Note: every value here is a machine-learned estimate of the named method's result; none was calculated or measured. Some random noise has been added.

Property: interfacial work of separation (both surfaces relaxed, impurity retained by the one that binds it more strongly); system: Bi(0001)/Mo-ended rhombohedral MoB2-type MoB2(0001) with 1.3e15 atoms/cm² of N between film and substrate (remark: not checked against measurements); estimated r2SCAN value: 0.2 J/m².
With exchange and correlation described by estimated r2SCAN+rVV10, the impurity-modified work of separation for the interface between Ni(111) and Si3N4(0001) (α-silicon nitride structure) containing a sheet density of 1.3e15 F atoms per cm² (remark: this method failed its lab check) is 1.67 J/m2.
Using estimated r2SCAN, we find that the work of separation (relaxed, with the impurity staying on whichever surface gives the lower energy) for a layer of Cu(001) on a substrate of TiSi-ended Ti5Si3(0001) (Mn5Si3 structure) with 0.40 ML of H sandwiched between them (remark: not checked against measurements) is 2.1 J/m².
We report the estimated r2SCAN+rVV10 relaxed adhesion energy (work per area to split the interface, minimized over which surface keeps the impurity) for an overlayer of Cd(0001) on Al-ended Ti2AlN(0001) (211 MAX structure) with 7.5 atoms of P per square nanometre at the buried interface (remark: this method has passed no lab check, and failed one on pairs that react) as about 1.0 J/m2.
Entry for Ag(001) in contact with rutile-type MgF2(100) across an interface containing 1 ML of Zr (remark: not checked against measurements): estimated r2SCAN relaxed interfacial work of separation = about 0.9 J/m2.
Question: For an interface holding B at a dose of 9.8e14 cm^-2 between Au(111) and Mo-ended CuAl2-type Mo2B(001) (remark: not checked against measurements), what is the work of separation after relaxation in estimated r2SCAN? Answer: 2.03 J/m2.
With estimated r2SCAN+rVV10, the relaxed work of separation (cost per unit area of detaching the film, with the impurity on the more favourable face) for a film of Rh(001) on IrO2(100) (rutile structure) with an amount of O equivalent to 0.92 ML at the interface (remark: this method has passed no lab check, and failed one on pairs that react) is about 2.13 J/m2.
The film-substrate work of separation (including relaxation, with the impurity remaining on the surface where it is more stable) that estimated r2SCAN assigns to V(110) in contact with NiSi2(110) (fluorite structure) across an interface containing Cl at 3.7 atoms per nm² (remark: not checked against measurements) is 1.0 J/m².
